orthorhombic K8Mo2Br2O9 (Aem2, orthorhombic) / ML-r2SCAN+U / low-frequency dielectric constant: 7
monoclinic CoF4 (P21/c, monoclinic), at a temperature of 300 K / ML-r2SCAN+U+rVV10 / κ_lat without phonon-isotope scattering: 2.8 W/m-K
N3Ni on top of HfO2 / ML-r²SCAN (remark: a learned potential made the glass) / unrelaxed work of separation: 1.6 J/m^2
monoclinic BaScBS4 (P21/m, monoclinic), (110) slab, from the bulk band edges / ML-HSE / E_vac − E_VBM: 6.1 eV
Pm-3m KTaO3(100) on R-3c Ga2O3(0001) / ML-r2SCAN+rVV10 (remark: this method failed a lab check) / interfacial work of separation: 1.1 J/m^2
monoclinic Zr2AsS3 (Cm, monoclinic) / ML-G0W0 with spin-orbit coupling / predicted band-gap energy: 0.6 eV
orthorhombic MgSBr8N12O8 (Pnma, orthorhombic) / ML-r2SCAN+rVV10 / formation energy from the elements: 0.0 eV per atom
Sb(0001) deposited on Zr-terminated orthorhombic perovskite-type CaZrO3(010) / ML-r2SCAN+rVV10 with HSE06 band edges / n-type Schottky barrier: 3.0 eV